# Surrogate-model predictions (not first-principles results)

We ran ML-r2SCAN on MgZrScTi3 in P-62c and found that its predicted electronic band gap is 0.00 eV.
When Zr4Ti4Nb2CoRu in No. 47 is calculated with ML-r2SCAN, the predicted electronic band gap is 0.00 eV.